Machine-learning estimates, not calculations

1. Ga2O3(01-12) [R-3c]/HfS3(001) [P21/m] stack: ML-predicted r²SCAN+rVV10 interfacial work of separation 0.38 J m-2
2. VRh3(100) [Pm-3m]/Hf3Ge(110) [P42/n] stack: ML-predicted r²SCAN+rVV10 interfacial work of separation 5.61 J m-2
3. Ag2F(01-11) [P-3m1]/B4C(010) [Cm] stack: ML-predicted r²SCAN+rVV10 (remark: this method failed a lab check: work of separation) interfacial work of separation 3.23 J m-2
4. GdScO3(001) [Pnma]/Na2S5(110) [Pnma] stack: ML-predicted r²SCAN+rVV10 interfacial work of separation 1.1 J m-2
5. P63/mmc GaS(0001) on Pnnm InS(010): ML-predicted r²SCAN+rVV10 interfacial work of separation 0.18 J m-2
6. Pd4S(110) [P-421c]/HgCdTe2(100) [P-4m2] [zincblende (110)] stack: ML-predicted r²SCAN+rVV10 (remark: this method failed a lab check: work of separation) interfacial work of separation 1.84 J m-2
7. PtGe(001) [Pnma]/YZn(100) [Pm-3m] stack: ML-predicted r²SCAN+rVV10 interfacial work of separation 3.29 J m-2
8. Ta3AlC2(0001) [P63/mmc]/GaS(0001) [P63/mmc] stack: ML-predicted r²SCAN+rVV10 (remark: this method failed a lab check: work of separation) interfacial work of separation 1.54 J m-2
9. ZnGa2O4(111) [Fd-3m]/CsCuO(010) [Cmcm] stack: ML-predicted r²SCAN+rVV10 interfacial work of separation 1.79 J m-2
10. RuAl(110) [Pm-3m]/LaCu2(0001) [P6/mmm] stack: ML-predicted r²SCAN+rVV10 interfacial work of separation 3.29 J m-2
11. Sc(0001) on N-ended Ta2N(−12−11) (ε-Fe2N structure): ML-predicted r²SCAN+rVV10 (remark: this method has passed no lab check, and failed one on pairs that react) interfacial work of separation 4.01 J m-2
12. CuAlS2(110) [I-42d]/CaF2(110) [Fm-3m] stack: ML-predicted r²SCAN+rVV10 interfacial work of separation 1.03 J m-2